## R-3c Ga2O3(10-11) on I222 Ag2BaSnS4(001)
ML-r2SCAN+rVV10 with HSE06 band edges results
barrier height for holes going from Ga₂O₃ to Ag₂BaSnS₄: -3.49 eV

## Ni₇Be₄Pb (100) surface in No. 99
ML-r2SCAN results
vacuum work function: 4.40 eV

## V₄Ga₅ in No. 12
ML-r2SCAN results
bare plasma frequency ωpl: 1.95 eV

## CaLaF₅ in No. 15, fluorine self-interstitial
ML-HSE06 results
remark: further charges may be stable
(+/0) thermodynamic transition level above the valence band edge: 0.66 eV

## ZnSe/In₀.₁₂₅Al₀.₈₁₂₅Ga₀.₀₆₂₅As heterostructure grown on InP(110)
ML-HSE06+SOC results
remark: this method failed a lab check
barrier height for holes going from ZnSe to In₀.₁₂₅Al₀.₈₁₂₅Ga₀.₀₆₂₅As: -0.56 eV

## Fm-3m Au(111) on Pnma SrNbO3(101)
ML-r2SCAN+rVV10 results
remark: this method failed a lab check
work of interfacial separation: 2.11 J m⁻²

## YAu on AlAs(001)
ML-r2SCAN results
interfacial energy per unit area (γ_int): -0.16 J m⁻²

## Be₂RuP₁₈H₁₈I₆ in No. 147
ML-r2SCAN results
r2SCAN high-frequency relative permittivity: 4.58